{"compound": "CdLu on a ZrO2 substrate", "method": "ML-r2SCAN", "remark": "a learned potential made the glass; this method failed a lab check", "Φm,eff [eV]": 3.56}
{"compound": "crystalline IrNb on a HfO2 substrate", "method": "ML-r2SCAN", "remark": "a learned potential made the glass; this method failed a lab check", "Φm,eff [eV]": 4.19}
{"compound": "CaTi on amorphous Al2O3", "method": "ML-r2SCAN", "remark": "a learned potential made the glass; this method failed a lab check", "Φm,eff [eV]": 3.27}
{"compound": "crystalline Be on a HfSiO4 substrate, with 2 O/nm² at the interface", "method": "ML-r2SCAN", "remark": "a learned potential made the glass; this method failed a lab check", "Φm,eff [eV]": 4.13}
{"compound": "crystalline Ti3WN4 on a HfO2 substrate", "method": "ML-r2SCAN", "remark": "a learned potential made the glass; this method failed a lab check", "Φm,eff [eV]": 3.70}
{"compound": "crystalline V3CoN4 on a ZrO2 substrate", "method": "ML-r2SCAN", "remark": "a learned potential made the glass; this method failed a lab check", "Φm,eff [eV]": 3.96}
{"compound": "Sn3Al on an Al2O3 substrate", "method": "ML-r2SCAN", "remark": "a learned potential made the glass; this method failed a lab check", "Φm,eff [eV]": 4.09}
{"compound": "CdMo on a SiO2 substrate", "method": "ML-r2SCAN", "remark": "a learned potential made the glass; this method failed a lab check", "Φm,eff [eV]": 3.81}